crystal & space group & system & theory & remark & result \\
\hline
Si0.69Ta0.24Ti0.07O1.13N0.66 glass & - & - & an ML model of a learned potential & - & density 4.06 g/cm^3 \\
monoclinic Si3Ge6P4N2O9 & #4 & - & ML-r²SCAN & without LO-TO splitting & highest-frequency Γ mode without LO–TO splitting 1160 1/cm \\
MgAg/AlGaAs2(001) & - & - & ML-r²SCAN & - & interfacial energy per unit area (γ_int) 0.46 J/m2 \\
Au & Fm-3m & dilute Si solute & ML-r²SCAN & - & solution energy E_sol (elemental solute reference) 0.98 eV \\
monoclinic Ca2Si3O8 & #12 & - & ML-DD-RSH-CAM & - & estimated E_gap 8.65 eV \\
amorphous S97Sc3 oxide & - & - & ML-r²SCAN & a learned potential made the glass & energy of formation (E_form) -2.00 eV per atom \\
LaGaO3/BaxSr1−xZrO3 (x = 0.5) heterojunction, pseudomorphic on Ba0.5Pb0.5TiO3(001) & - & - & an ML model of a dielectric-dependent hybrid + SOC & this method failed a lab check & valence band lineup (LaGaO3 measured from Ba0.5Sr0.5ZrO3) 0.42 eV \\
TiO2-Nb2O5-GeO2 glass (26.9 mol% GeO2 and 17 mol% Nb2O5, balance TiO2) & - & - & ML-r²SCAN+rVV10 & a learned potential made the glass & formation energy relative to the pure elements -2.79 eV per atom \\
monoclinic ZrHf2Sc8 & #12 & - & ML-r²SCAN & - & enthalpy of formation 0.08 eV per atom \\
Si0.58Y0.37Al0.05O1.44N0.23 glass & - & - & ML-r²SCAN+rVV10 & a learned potential made the glass & density 3.66 g/cm^3 \\
tetragonal AlRh3B & #127 & - & ML-r²SCAN, quasi-harmonic to first order & - & average linear CTE at 300 K (r2SCAN) 8.4 ppm/K \\
K(110) bonded to baddeleyite-structured HfO2(001) & - & - & ML-r²SCAN+rVV10 with HSE06 band edges & - & n-type barrier height 0.80 eV \\